ML-r2SCAN+rVV10 gives Cs2SrEuBi2AsP3 (No. 115) an ω_max of 319 cm-1.
ML-r2SCAN+rVV10 gives Cs3BS3 (P21/c) an ω_max of 803 cm-1.
ML-r2SCAN+U+rVV10 gives Tl3FeI5 (No. 28) an ω_max of 204 cm-1.
ML-r2SCAN+rVV10 predicts that C8H24O4P2S (No. 137) has an ω_max of 3354 cm-1.